Approximate values from a learned model for possibly hypothetical materials.

Fr₃ScTlGa₄Sb₃O₁₄ in #14 / ML-r²SCAN / hole effective mass 7.1 mₑ
C₄H₅ClN₂O₄ in #14 / ML-r²SCAN / hole effective mass 10.1 mₑ
Ba₃Yb₄O₉ in #146 / ML-r²SCAN / hole effective mass 6.2 mₑ
Cs4Na4Se2SO in C2/c / ML-r²SCAN+rVV10 / hole effective mass 4.4 mₑ